non-crystalline As₁₇Te₂₈S₅₅ (at.%) / ML-r2SCAN with HSE06's shift (remark: a learned potential made the glass; this method failed a lab check) / estimated Tauc gap: 1.08 eV
orthorhombic InCu₃Cs₂Te₄ [Ibam, no. 72] / ML-DD-r2SCANH with spin-orbit coupling / estimated band gap: 1.67 eV
orthorhombic FeNaKCl₄ [Immm, no. 71] / ML-r2SCAN+U and PBEsol+U / static dielectric constant: 7.7
tetragonal TiHfBa₂N₄ [P4mm, no. 99], Tiᵢ diffusion, ion charge: 2, path: the easiest / ML-HSE06 on a learned potential's paths / migration barrier: 1.37 eV
monoclinic GdNdO₄ [P2₁/c, no. 14], Gd_Nd + Nd_Gd antisite pair, charge: 0 / ML-r²SCAN / energy to exchange two nearby atoms: 0.13 eV
orthorhombic C₃H₅NP₂SZn [P2₁2₁2₁, no. 19], V_N⁰ center, N-rich conditions / ML-r2SCAN+rVV10 / formation energy: 3.29 eV
monoclinic CuZn₇Mg₂Lu₂S₁₂ [P2/m, no. 10] / ML-r²SCAN / plasma frequency: 1.73 eV
AgIn3P2Te2 [P-1], temperature: 300 / ML-r²SCAN / mean lattice thermal conductivity with one isotope of each element at 300 K by the Boltzmann equation in r2SCAN: 1.74 W/(m K)
monolayer ZrNCl supported on 1T-TaSe₂ / ML-r2SCAN+rVV10 / unrelaxed work of separation: 0.24 J/m²
WO3 [C2], O vacancy / ML-HSE (remark: further charges may be stable) / transition level above valence band (+1/0): 3.21 eV
non-crystalline Si₀.₈₉Ta₀.₁₁O₁.₁₄N₀.₆₁ / ML-HSE (remark: a learned potential made the glass) / estimated gap with tail states: 3.42 eV
(111)-oriented tetragonal AgCuPt₂ surface [P4/mmm, no. 123] / ML-RPBE / adsorption energy of Cl by RPBE: -0.43 eV
Nb2InCo5GeO16 [Cm] / ML-r2SCAN+U / estimated band gap: 2.04 eV
non-crystalline Ge₃₂As₂₂Se₄₆ (at.%) / ML-r2SCAN+rVV10 (remark: a learned potential made the glass) / Young's modulus: 24.5 GPa
ErAG (erbium aluminium garnet) / ML-r²SCAN (remark: without LO-TO splitting) / highest zone-center phonon frequency: 872 cm-1
interface between CuZn and Si(111) / ML-r²SCAN / interface energy: 0.86 J/m²